Estimated by a model fitted to DFT

Q: What does surrogate HSE06 give for a vanadium substitutional on silicon complexed with sodium at an interstitial site in 4H-SiC (remark: shallow levels aren't counted)?
A: The transition level ε(2+/+) measured down from the CBM is 2.5 eV.

Q: What does estimated HSE06 give for the Si-on-O substitution next to the C-on-Al substitution in α-Al2O3 (remark: shallow levels aren't counted)?
A: The ε(-4/-5) referenced to the valence band edge is 7.65 eV.

Task: estimate the ML-HSE06 hybrid DFT result for vanadium hopping between interstitial positions in HfO2 (space group P2_1/c) (monoclinic, 5+ charge state).
Answer: migration barrier 2.17 eV

Q: What does ML-HSE06 give for the nearest-neighbour pair of Y occupying one Cd site and Si at a site normally held by Te in zinc-blende CdTe?
A: The binding energy (positive if they attract) (Si_Te(0) + Y_Cd(+1) → Si_Te–Y_Cd(+1)) is 0.32 eV.

Task: estimate the ML-predicted HSE06 result for substitutional Se on the Si site next to Cl at a site normally held by Si in silicon.
Answer: binding energy (attraction positive) for Cl_Si(+2) + Se_Si(+1) → Cl_Si–Se_Si(+3) 1.71 eV

Q: What does ML-HSE06 give for interstitial Cu next to interstitial H in germanium?
A: The binding energy for all-neutral constituents is 1.52 eV.

Task: estimate the surrogate r2SCAN result for the -1 state of N(O) diffusing via V(O) in wurtzite ZnO.
Answer: energy barrier for diffusion (excluding formation) 2.72 eV

Q: What does ML-estimated HSE06 give for N substituting for As paired with a F_i interstitial in In0.5Ga0.5As, with In and Ga in alternate (001) planes (the real alloy is mostly random)?
A: The binding energy with the Fermi level at mid-gap is 0.31 eV.

Task: estimate the ML-predicted HSE06 result for a single N atom replacing O next to one Cr atom in an interstitial position in monoclinic ZrO2 (space group P21/c) (remark: shallow levels aren't counted).
Answer: energy of the 0/-1 transition below the conduction band bottom 0.98 eV

Task: estimate the estimated HSE06 result for the Mn_La-N_i complex in hexagonal La2O3 (remark: shallow levels aren't counted).
Answer: transition level below conduction band (-3/-4) 0.07 eV

Task: estimate the ML-predicted HSE06 result for a silver atom occupying a germanium site paired with a missing germanium atom in SiGe, ordered as zinc blende (the real alloy is random).
Answer: binding energy, neutral complex from neutral partners 1.53 eV

Task: estimate the ML-estimated HSE06 result for the Zr_Si-F_i complex in HfSiO4 (space group I41/amd).
Answer: binding energy of the complex formed via Zr_Si(0) + F_i(0) → Zr_Si–F_i(0) 0.75 eV

Task: estimate the ML-HSE06 result for Ta at a site normally held by Ga paired with the Mn_Ga substitutional defect at nearest-neighbour distance in hexagonal GaN.
Answer: E_B (neutral) 2.26 eV

Task: estimate the ML-predicted r2SCAN result for H interstitial in NiSi2 (space group Fm-3m) (fluorite-type).
Answer: energy barrier for diffusion (excluding formation) 0.64 eV

Q: What does ML-HSE06 give for Cd on Al's site next to Mn on Al's site in wurtzite AlN?
A: The binding energy (Fermi level at mid-gap) is -0.26 eV.

Q: What does ML-HSE06 give for Mg on the W site paired with a vacancy on the S site in 2H-WS2 (space group P63/mmc)?
A: The complex binding energy, Mg_W(-1) + v_S(0) → Mg_W–v_S(-1) is 1.09 eV.

Q: What does estimated HSE06 give for a complex of a single Fe atom replacing Al and Si at a site normally held by As at nearest-neighbour separation in zinc-blende AlAs (remark: shallow levels aren't counted)?
A: The transition level above valence band (0/-1) is 0.62 eV.

Q: What does estimated HSE06 give for a W_Zr substitution beside a Sc_Hf substitution in HfZrO4 (space group Pc) (an ordered alloy) (remark: shallow levels aren't counted)?
A: The -4/-5 level relative to the VBM is 5.5 eV.

Task: estimate the ML-HSE06 result for the Cd_La-V_O pair in rhombohedral LaAlO3.
Answer: binding energy (attraction positive) for Cd_La(-1) + v_O(+1) → Cd_La–v_O(0) 0.5 eV

Q: What does ML-predicted HSE06 give for interstitial Ga carrying total charge -1 in fluorite CaF2?
A: The migration barrier is 0.75 eV.

Q: What does ML-estimated HSE06 give for a nearest-neighbor pair of a vacancy on the B site and a S atom occupying an As site in cubic BAs?
A: The binding energy (positive if they attract) (S_As(+1) + v_B(-2) → S_As–v_B(-1)) is 2.26 eV.

Q: What does ML-predicted HSE06 give for Ge migration by the interstitial mechanism in SrTiO3 (space group I4/mcm) (tetragonal, charge +2)?
A: The migration barrier is 1.04 eV.

Q: What does ML-predicted r2SCAN give for interstitially diffusing Co with charge +2 in rutile TiO2?
A: The activation energy for migration is 0.64 eV.

Task: estimate the surrogate r2SCAN result for Sr_int^+2 in SnO2 (rutile).
Answer: rate-limiting migration barrier 0.59 eV